{"formula": "bilayer Mn3Cl4", "xc": "ML-r2SCAN+rVV10", "remark": "this method failed a lab check", "separation work [J/m2]": 0.221}
{"formula": "Nb₂PdS₆ in bilayer form", "xc": "ML-r2SCAN+rVV10", "remark": "this method failed a lab check", "separation work [J/m2]": 0.350}
{"formula": "Na₂Si(OLi)₆ in bilayer form", "xc": "ML-r2SCAN+rVV10", "remark": "this method failed a lab check", "separation work [J/m2]": 0.353}
{"formula": "ZnAl₂Se₄ in bilayer form", "xc": "ML-r2SCAN+rVV10", "remark": "this method failed a lab check", "separation work [J/m2]": 0.323}
{"formula": "SrCl₂O₄ in bilayer form", "xc": "ML-r2SCAN+rVV10", "remark": "this method failed a lab check", "separation work [J/m2]": 0.317}
{"formula": "Ti₃Se₂ in bilayer form", "xc": "ML-r2SCAN+rVV10", "remark": "this method failed a lab check", "separation work [J/m2]": 0.464}
{"formula": "PbSb₂S₄ in bilayer form", "xc": "ML-r2SCAN+rVV10", "remark": "this method failed a lab check", "separation work [J/m2]": 0.290}
{"formula": "bilayer TiPO4", "xc": "ML-r2SCAN+rVV10", "remark": "this method failed a lab check", "separation work [J/m2]": 0.416}
{"formula": "CrIn₂S₄ in bilayer form", "xc": "ML-r2SCAN+rVV10", "remark": "this method failed a lab check", "separation work [J/m2]": 0.317}
{"formula": "bilayer La2PBr2", "xc": "ML-r2SCAN+rVV10", "remark": "this method failed a lab check", "separation work [J/m2]": 0.203}
{"formula": "V₂NiSe₄ in bilayer form", "xc": "ML-r2SCAN+rVV10", "remark": "this method failed a lab check", "separation work [J/m2]": 0.375}
{"formula": "AsI₃ in bilayer form", "xc": "ML-r2SCAN+rVV10", "remark": "this method failed a lab check", "separation work [J/m2]": 0.209}